Learned estimates of DFT results for materials that may not exist (not calculations)

Calculations on a barium dopant on a calcium site in CaWO4 in I41/a, no. 88 with ML-r²SCAN with HSE06 band edges (remark: further charges may be stable) yield a (+/0) defect level above the top of the valence band of 0.90 eV.
With ML-r²SCAN with HSE06 band edges, we obtain for N on C's site in CaPr5C2Br9 in Cm (remark: further charges may be stable; 4f levels left out) a (+/0) defect level above the top of the valence band of 1.47 eV.
Calculations on Se vacancy in TlSbP2Se6 in P21 with ML-DD-RSH-CAM (remark: further charges may be stable) yield a (+/0) defect level above the top of the valence band of 0.45 eV.
Calculations on a zinc dopant on an arsenic site in PtSi3As2 in P1, no. 1 with ML-HSE (remark: further charges may be stable) yield a (+/0) defect level above the top of the valence band of 0.08 eV.
Calculations on the oxygen self-interstitial in MgSnTeO6 in P312, no. 149 with ML-HSE (remark: further charges may be stable) yield a (+/0) defect level above the top of the valence band of 1.58 eV.
With ML-HSE, we obtain for interstitial Te in CsLuHgTe3 in Cmcm (remark: further charges may be stable) a (+/0) defect level above the top of the valence band of 0.21 eV.
With ML-HSE, we obtain for a niobium dopant on a zirconium site in ZnZrN2 in P3m1, no. 156 (remark: further charges may be stable) a (+/0) defect level above the top of the valence band of 2.32 eV.
With ML-HSE, we obtain for antisite selenium on the aluminum sublattice in Lu3AlSe6 in Cm, no. 8 (remark: further charges may be stable) a (+/0) defect level above the top of the valence band of 0.65 eV.
With ML-DD-RSH-CAM, we obtain for a fluorine vacancy in MgTiF6 in Fm-3m, no. 225 (remark: further charges may be stable) a (+/0) defect level above the top of the valence band of 7.47 eV.
Calculations on a strontium dopant on a potassium site in KBa3NbO6 in R-3c, no. 167 with ML-HSE (remark: further charges may be stable) yield a (+/0) defect level above the top of the valence band of 4.23 eV.
With ML-r²SCAN with HSE06 band edges, we obtain for a chlorine dopant on an oxygen site in HfTiSnO6 in P21/c, no. 14 (remark: further charges may be stable) a (+/0) defect level above the top of the valence band of 3.83 eV.
With ML-r²SCAN+rVV10 with HSE06 band edges, we obtain for Bi on Si's site in AgInSiTe4 in C2/m (remark: further charges may be stable) a (+/0) defect level above the top of the valence band of 0.29 eV.
With ML-DD-RSH-CAM, we obtain for a magnesium dopant on a scandium site in YScO3 in P63cm, no. 185 (remark: further charges may be stable) a (+/0) defect level above the top of the valence band of 1.46 eV.
With ML-r²SCAN with HSE06 band edges, we obtain for a chlorine dopant on an oxygen site in Cs2La2Nd2Nb5O19 in P2, no. 3 (remark: further charges may be stable; 4f levels left out) a (+/0) defect level above the top of the valence band of 0.84 eV.
Calculations on a bromine dopant on a sulfur site in GeS2 in I41/acd, no. 142 with ML-HSE (remark: further charges may be stable) yield a (+/0) defect level above the top of the valence band of 2.08 eV.
With ML-r²SCAN with HSE06 band edges, we obtain for a chlorine dopant on an oxygen site in BaSr2O3 in P-3m1, no. 164 (remark: further charges may be stable) a (+/0) defect level above the top of the valence band of 4.13 eV.